Machine-learning estimates (not simulated directly)

[ML-RPBE] Ti6Fe5Pd4Ru3 (space group P1, triclinic), (001) surface plane: OH adsorption energy using the revised PBE functional of Hammer, Hansen and Nørskov = -0.94 eV
[ML-r2SCAN] DyCoCa (space group Pnma, orthorhombic), (210) surface plane: ΔE_H* (r2SCAN) = -0.87 eV
[ML-RPBE] Ac2InPt (space group Fm-3m, cubic), (331) surface plane: CO adsorption energy using the revised PBE functional of Hammer, Hansen and Nørskov = -0.93 eV
[ML-RPBE] Ba3V2Si3 (space group P63/mcm), (0001) surface: OH adsorption energy using the revised PBE functional of Hammer, Hansen and Nørskov = -1.82 eV
[an ML model of the study of adsorption in HSE06+D4 (starting from r2SCAN's structures)] KBaP (space group P6_3/mmc, hexagonal), (10-10) surface plane: adsorption energy ΔE_C calculated with HSE06+D4 = 3.95 eV
[an ML model of the study of adsorption in HSE06 (starting from r2SCAN's structures)] Y3Rh2Au3 (space group P-62m, hexagonal), (11-21) surface plane: energy of hydrogen adsorption with the Heyd–Scuseria–Ernzerhof (HSE06) functional = -0.66 eV
[ML-RPBE] Sc3O2Te2 (space group R-3m, rhombohedral), (10-11) surface plane: RPBE-calculated hydrogen adsorption energy ΔE_H* = -0.31 eV
[ML-RPBE] Pd3V2S8 (space group Pbam, orthorhombic), (010) surface plane: OH adsorption energy using the revised PBE functional of Hammer, Hansen and Nørskov = 1.14 eV
[ML-RPBE] Ta9Mo (space group R-3m, rhombohedral), (01-12) surface plane: CO adsorption energy using the revised PBE functional of Hammer, Hansen and Nørskov = -2.47 eV
[ML-r2SCAN] GaAl2GeSiAs3 (space group R3m, rhombohedral), (10-10) surface plane: OOH adsorption energy (r2SCAN) = 2.63 eV
[ML-RPBE] BaRuMo (space group P4/nmm, tetragonal), (001) surface plane: RPBE-calculated hydrogen adsorption energy ΔE_H* = -0.38 eV
[ML-RPBE] Zr5SiSn3 (space group P6_3/mcm, hexagonal), (10-10) surface plane: RPBE-calculated hydrogen adsorption energy ΔE_H* = -0.82 eV
[an ML model of the study of adsorption in HSE06 (starting from r2SCAN's structures)] Ni6B2Pd5Pt (space group P-43m, cubic), (221) surface plane: energy of hydrogen adsorption with the Heyd–Scuseria–Ernzerhof (HSE06) functional = -0.72 eV
[ML-RPBE] Co3Al2Si (space group P-3m1), (11-21) surface: RPBE-calculated chlorine adsorption energy ΔE_Cl* = -1.15 eV
[ML-r2SCAN] MnFeB4 (space group Cmmm), (201) surface: ΔE_F* (r2SCAN) = -0.94 eV
[ML-r2SCAN] AgBiSe2 (space group C2/c), (101) surface: ΔE_O* (r2SCAN) = 1.87 eV